Estimated by a model fitted to DFT

| compound | system | method | remark | -1/-2 thermodynamic level below the CBM [eV] |
|---|---|---|---|---|
| zinc-blende GaAs | In substituting for Ga paired with Li replacing a Ga atom | ML-estimated HSE06 | shallow levels aren't counted | 1.02 |